In5 Mo4 Ni2 in P2/m, monoclinic / ML-r2SCAN meta-GGA / colour CIELAB (L*): 78.9
SnPd4Pt3 in P4/mmm / ML-r2SCAN meta-GGA / colour CIELAB (L*): 84.6